Surrogate-model predictions

Calculations on Sn on Ge's site next to interstitial Ge in germanium with ML-estimated HSE06 yield a binding energy (positive if they attract) (Fermi level at mid-gap) of 0.13 eV. With ML-predicted HSE06, we obtain for an extra, interstitial Cr atom beside P in place of one S atom in bulk 2H-MoS2 a binding energy (positive if they attract) (between neutral defects) of 1.83 eV. With ML-predicted HSE06, we obtain for the first-neighbour pair formed by Cl occupying one C site and S at a site normally held by C in 4H-SiC a binding energy in the neutral charge state of 0.72 eV. Calculations on the Be_Si-Na_i pair in alpha-quartz SiO2 in P3221 with surrogate HSE06 yield a binding energy (positive if they attract) (Fermi level at the conduction band's bottom) of 0.87 eV. With ML-HSE06, we obtain for interstitial N next to interstitial O in wurtzite GaN in P63mc a binding energy (positive if they attract) (N_i(+1) + O_i(0) → N_i–O_i(+1)) of 1.32 eV. Calculations on Be on the C sublattice with the Cl_i defect as its nearest neighbour in cubic diamond (C) with ML-predicted HSE06 yield a defect-pair binding energy for Be_C(-2) + Cl_i(+1) → Be_C–Cl_i(-1) of 4.35 eV. With estimated HSE06, we obtain for La on Hf's site next to interstitial Be in monoclinic HfO2 a E_B (neutral) of 3.59 eV. Calculations on La on Be's site next to interstitial K in wurtzite BeO in P63mc with ML-HSE06 yield a binding energy (positive if they attract) (between neutral defects) of 2.79 eV. With ML-HSE06, we obtain for the 1NN complex of a single Cl atom replacing Si with a single Pd atom replacing Si in silicon a defect-pair binding energy for Cl_Si(+1) + Pd_Si(0) → Cl_Si–Pd_Si(+1) of 2 eV. With ML-predicted HSE06, we obtain for interstitial N and one Ba atom in place of a host Ga atom on neighbouring sites in β-Ga2O3 a binding energy for all-neutral constituents of 1.94 eV. Calculations on a complex of Al replacing a Zr atom and Ge replacing a Hf atom in HfZrO4 in Pc (an ordered alloy) with ML-HSE06 yield a binding energy of the +1 complex of 0.5 eV. With ML-estimated HSE06, we obtain for the first-neighbour pair formed by the Be-on-Si substitution and the Ag_Ge substitutional defect in SiGe, ordered as zinc blende (the real alloy is random) a complex binding energy for total charge -2 of 0.46 eV. Calculations on the Br_Te-I_Te pair in zinc-blende CdTe with estimated HSE06 yield an energy lowering upon pairing, Br_Te(+1) + I_Te(+1) + 2 e⁻ → Br_Te–I_Te(0) of -0.07 eV. With estimated HSE06, we obtain for La on the Ge sublattice paired with the P_Ge substitutional defect at nearest-neighbour distance in quartz-type GeO2 an equilibrium binding energy at mid-gap of 1.35 eV. Calculations on a nearest-neighbor pair of Si at a Ga site and Nb in place of one Ga atom in zinc-blende GaAs in F-43m with ML-estimated HSE06 yield a pair binding energy at total charge +1 of 0.09 eV. Calculations on substitutional carbon on the oxygen sublattice next to a nickel interstitial in rutile TiO2 with estimated HSE06 yield a binding energy evaluated at mid-gap of -0.23 eV.